Estimates, from a fitted model

# ML-estimated refractive index; ML-estimated forbidden gap [eV]; ML-estimated bulk modulus [GPa]; ML-estimated Debye temperature [kelvin]; ML-estimated shear modulus [GPa]
SnInK5F12: 1.39 6.7 31.9 280 15
Sr0.4Cd0.6S: 2.36 2.8 57 260 26
Zn2Y2O5: 1.93 4.2 142 450 57
Zn2SiTe4: 3.01 1.7 35.5 200 20
Al0.42Ga0.58As: 3.20 2.0 76 350 44
Tl3SiHO4: 2.17 3.0 25.9 170 13
Zn0.98Sr0.02Sb: 4.68 0.55 54 240 31
Na2Ga3B3RuO12: 1.76 2.3 84 450 37
NdNO3 (Pnma): 1.88 3.4 73 330 30
RbAlSiO4: 1.54 7.3 54 440 34
Rb5TiGaPbO8: 1.83 2.7 51 260 22
Bi3S2ClO11: 2.00 3.9 64 260 27
Ta2CuO6: 2.27 2.6 197 430 79
LiClO3: 1.56 8.1 27.4 350 16
Zn2Sb2O7 (C2/c): 1.97 3.5 161 470 73
AgLu0.99In0.01Se2 (I-42d): 2.82 1.8 58 190 23
Sr3Fe2Ge3O12: 1.89 2.6 119 480 56
Sr2IrS4: 2.69 0.9 69 260 28
SnIF: 2.38 2.8 21.5 130 9
K2SiS3: 1.86 3.7 19.8 230 9
Rb1.44Mn1.54Ti6.46O16: 2.19 2.1 131 500 56
Cs2NaNdF6: 1.47 9.4 35.7 240 19
Er2Sr3O5Cl2: 1.85 5.4 78 330 41
Na4S2I2O13: 1.61 4.7 33.5 310 19
AgHSe: 2.54 1.9 29.2 160 10
LiRb2LaFe2O6: 1.98 2.5 77 360 36
Al2SrGe2O8: 1.63 5.6 79 430 36
Gd2SrRb6Ge3O13: 1.72 4.6 58 280 25
V0.45Cu0.55O2: 2.39 1.6 66 380 33
AuTbCl6: 1.89 2.2 15.3 140 7.1
EuBi2IS4: 3.31 1.0 39.9 180 19
Nb4Li2Se4O19: 2.09 3.6 50 370 35